Predictions of a model fitted to DFT for materials that may not exist (not calculations):

[ML-r²SCAN] Li₂Mg₅(PO₄)₄ (space group P1̄): slope of E_g versus pressure = 64 meV/GPa
[ML-r2SCAN+U+rVV10] BiMn2O2Br7 (space group Pmmn): slope of E_g versus pressure = -54 meV/GPa